Machine-learning estimates, not calculations

crystal; method; remark; result
hexagonal lanthanum(0001)/rhombohedral thallium bismuth telluride (0001) junction; ML-estimated r²SCAN+rVV10; this method failed a lab check: work of separation; work of separation (WoS) 1.5 J/m2
RuAl(110) on KCl(110) (rock salt structure); ML-estimated r²SCAN+rVV10; this method failed a lab check: a work of adhesion's change between two substrates; interfacial cleavage energy 0.5 J/m2
tetragonal trinickel phosphide (100)/orthorhombic nickel monosilicide (111) junction; ML-estimated r²SCAN+rVV10; -; work of separation (WoS) 3.7 J/m2
tetragonal molybdenum disilicide (101)/hexagonal zinc(0001) junction; ML-estimated r²SCAN+rVV10; -; work of separation (WoS) 1.9 J/m2
Ta(110) on Al-ended AlB2(0001) (aluminium diboride structure); ML-estimated r²SCAN+rVV10; this method has passed no lab check, and failed one on pairs that react; interfacial cleavage energy 4.5 J/m2
I4/mmm TiH2(101) on I222 Ag2BaSnSe4(010); ML-estimated r²SCAN+rVV10; this method failed a lab check: work of separation; work of separation (WoS) 0.9 J/m2
orthorhombic platinum monogermanide (011)/hexagonal Nb₅N₆(101̄0) junction; ML-estimated r²SCAN+rVV10; -; work of separation (WoS) 2.6 J/m2
cubic cobalt disilicide (111)/cubic iron(110) junction; ML-estimated r²SCAN+rVV10; -; work of separation (WoS) 4.2 J/m2
orthorhombic strontium hydride (100)/tetragonal tungsten trioxide (001) junction; ML-estimated r²SCAN+rVV10; -; work of separation (WoS) 1.1 J/m2
cubic copper(111)/cubic VIr₃(111) junction; ML-estimated r²SCAN+rVV10; -; work of separation (WoS) 4 J/m2
orthorhombic CaAg(010)/hexagonal tungsten carbide (101̄0) junction; ML-estimated r²SCAN+rVV10; -; work of separation (WoS) 2.3 J/m2
cubic Co₂MnGa(100)/trigonal Co₂AlSi₂(011̄1) junction; ML-estimated r²SCAN+rVV10; -; work of separation (WoS) 4.1 J/m2
tetragonal indium(101)/cubic Ti₃InN(110) junction; ML-estimated r²SCAN+rVV10; -; work of separation (WoS) 2.8 J/m2
tetragonal SrGa₄(112)/cubic lead fluoride (110) junction; ML-estimated r²SCAN+rVV10; this method failed a lab check: work of separation; work of separation (WoS) 0.7 J/m2
cubic PrPt₂(110)/orthorhombic CaAg(001) junction; ML-estimated r²SCAN+rVV10; -; work of separation (WoS) 2.3 J/m2
trigonal hafnium disulfide (0001)/hexagonal aluminum nitride (0001)A junction; ML-estimated r²SCAN+rVV10; -; work of separation (WoS) 1.2 J/m2
hexagonal zirconium diboride (0001)/cubic titanium carbide (100) junction; ML-estimated r²SCAN+rVV10; -; work of separation (WoS) 3.9 J/m2
orthorhombic indium monosulfide (100)/cubic cadmium sulfide (110) junction; ML-estimated r²SCAN+rVV10; -; work of separation (WoS) 0.6 J/m2
P-4m2 AlInP2(112) [zincblende (110)] on I4/mcm BaTe2(112); ML-estimated r²SCAN+rVV10; -; work of separation (WoS) 0.7 J/m2
cubic TiRu(100)/cubic Ta₃Al₂C(100) junction; ML-estimated r²SCAN+rVV10; -; work of separation (WoS) 5.4 J/m2
Cmcm TaB(001) on Fdd2 PdF4(010); ML-estimated r²SCAN+rVV10; this method failed a lab check: work of separation; work of separation (WoS) 6.2 J/m2
hexagonal NdGa₂(0001)/cubic zirconia(111) junction; ML-estimated r²SCAN+rVV10; this method failed a lab check: work of separation; work of separation (WoS) 1.4 J/m2
tetragonal titanium aluminide (110)/orthorhombic zirconium disilicide (010) junction; ML-estimated r²SCAN+rVV10; -; work of separation (WoS) 3.7 J/m2
strontium(001) coating on Ti-terminated titanium tin carbide (0001); ML-estimated r²SCAN+rVV10; this method has passed no lab check, and failed one on pairs that react; interfacial cleavage energy 1.6 J/m2